Task: estimate the ML-r2SCAN+rVV10 with HSE06 band edges result for YIr$_2$(100) (Fd$\bar{3}$m) deposited on Cu$_3$TaSe$_4$(100) (P$\bar{4}$3m) (remark: this method failed a lab check).
Answer: Schottky barrier height for electrons 0.91 eV

Task: estimate the ML-DFT (r2SCAN) result for W$_3$Te$_2$S$_{12}$ (space group P1, #1).
Answer: shear modulus 11.5 GPa

Q: What does ML-r2SCAN+rVV10 with HSE06 band edges give for the SnF$_3$(111) (Fm$\bar{3}$m)/AlAs(110) (F$\bar{4}$3m) heterojunction?
A: The barrier height for holes going from SnF$_3$ to AlAs is -2.28 eV.

Task: estimate the ML-r2SCAN with HSE06 band edges result for an O-on-Sn antisite (OSn) in Ti$_2$Sn$_3$O$_{10}$ (space group P$\bar{4}$2$_1$m, #113) (remark: further charges may be stable).
Answer: (+/0) level relative to the valence band maximum 1.16 eV

Task: estimate the ML-DFT (r2SCAN) result for amorphous Zr71Mg29 oxide (remark: a learned potential made the glass).
Answer: ε$_s$ 21.0

Q: What does ML-DFT (r2SCAN) give for Na$_3$TlGaAsSeO$_9$ (space group Pmma, #51)?
A: The hole mass is 3.5 m_e.

Q: What does an ML model of the study of adsorption in HSE06+D4 (starting from r2SCAN's structures) give for the (0 0 1) Ba$_{12}$Cu$_3$Sb$_2$Au$_3$ surface (space group Amm2, #38)?
A: The H$_2$O adsorption energy (HSE06+D4) is -0.81 eV.

Q: What does ML-DFT (r2SCAN) give for Ti$_{21}$V$_3$Zn$_{14}$Ni$_{32}$Ag$_2$ (space group F$\bar{4}$3m, #216)?
A: The plasma energy is 1.83 eV.

Task: estimate the ML-r2SCAN+rVV10 result for amorphous CH (atomic ratio C:H = 53:47, 2.759 g/cc) (remark: a learned potential made the glass).
Answer: formation energy 0.27 eV atom⁻¹

Q: What does ML-r2SCAN+rVV10 with HSE06 band edges give for LuS(100) (Fm$\bar{3}$m) deposited on ZnS(110) (F$\bar{4}$3m) (remark: this method failed a lab check)?
A: The Schottky barrier height for electrons is 0.91 eV.

Q: What does ML-HSE06 + spin-orbit coupling give for the Zn$_x$Cd$_{1-x}$S (x = 0.25)/Si$_{1-x}$Ge$_x$ (x = 0.8125) heterojunction, coherently strained to (001)-oriented Si$_{0.5}$Ge$_{0.5}$ (remark: this method failed a lab check)?
A: The barrier height for holes going from Zn$_{0.25}$Cd$_{0.75}$S to Si$_{0.1875}$Ge$_{0.8125}$ is -1.78 eV.

Task: estimate the ML-DFT (r2SCAN) result for Ac3Mg6Zn2Sn8 (space group P21).
Answer: shear modulus 26.1 GPa